Values estimated by a neural network for known or invented materials (not simulated directly):

orthorhombic diniobium carbide (100)/B2 TbMg (110) junction; ML-r²SCAN+rVV10 (remark: this method failed a lab check); ideal work of separation 2.95 J m⁻²
Ca3Ge2As4 (P21/c), Mo on As's site, in the growth that favours it most; ML-r²SCAN with HSE06 band edges (remark: further charges may be stable); midgap formation energy 3.34 eV
LiAsF6 (lithium hexafluoroarsenate) (Fm-3m, cubic); ML-HSE06; high-frequency relative permittivity 1.87
InSiSe3 (P-31m), As on Se's site, in the growth that favours it most; ML-r²SCAN+rVV10 with HSE06 band edges (remark: further charges may be stable); midgap formation energy 1.09 eV
SiP2 (silicon diphosphide) (Pbam, orthorhombic), Ru-for-P substitution; ML-r²SCAN+rVV10 with HSE06 band edges (remark: further charges may be stable); ε(0/+) − E_v 0.41 eV
TiZr3Si4O16 (P-4m2, tetragonal); ML-r2SCAN; bulk modulus K 236 GPa
Mg2In3Al9 (P-3m1, trigonal); ML-r2SCAN; G 18.1 GPa
amorphous germanium-antimony-selenium-sulfur (7 at.% Ge, 29 at.% Sb, 59 at.% Se and 5 at.% S); ML-r2SCAN (remark: a learned potential made the glass); zero-frequency dielectric constant 20.3